Estimated by a model fitted to DFT

Pm-3m TiIr3(100) on P4/mmm Ba2Nb5O9(001) was studied in ML-r²SCAN+rVV10, where its work of separation per unit area equals 2 J m⁻².